Calculated results with some random noise added

zinc-blende GaAs (F-43m), missing Ga atom | approximate HSE06 (remark: v_Ga can rearrange into a lower defect) | location of ε(0/-1) above the valence band edge 0.45 eV
sinoite (Si2N2O), F_O-V_Si complex | approximate HSE06 (remark: F_O–v_Si(-3) may not be converged; v_Si(-4) may not be converged; v_Si can rearrange into a lower defect) | binding energy (Fermi level at the conduction band's bottom) 0.15 eV
wurtzite GaN, substitutional P on the N site adjacent to the Al-on-Ga substitution | approximate HSE06 | binding energy of the +1 complex -0.14 eV
alpha-Al2O3, N_O substitutional defect paired with the Cu interstitial at nearest-neighbour distance | approximate HSE06 | binding energy (positive if they attract) (N_O(0) + Cu_i(+2) → N_O–Cu_i(+2)) 0.7 eV
bulk 2H-MoS2, complex of the Mo vacancy and one Ti atom in place of a host Mo atom at nearest-neighbour separation | approximate HSE06 (remark: Ti_Mo–v_Mo(-3) may not be converged) | E(-2/-3) − E_VBM 1.44 eV
β-Si3N4, nearest-neighbour configuration of P at a site normally held by Si and a vacancy on the Si sublattice | approximate HSE06 (remark: the host may rearrange around P_Si–v_Si(-1); the host may rearrange around P_Si–v_Si(-2); P_Si–v_Si can rearrange into a lower defect) | ε(-1/-2) above the valence band maximum 2.55 eV
c-Si, Li_i interstitial beside In at a Si site | approximate HSE06 | binding energy (positive if they attract) (Fermi level at mid-gap) 0.9 eV
bixbyite In2O3, Ga on the In sublattice directly beside a single O interstitial | approximate HSE06 | Fermi-level-dependent binding energy at the conduction band's bottom 0.02 eV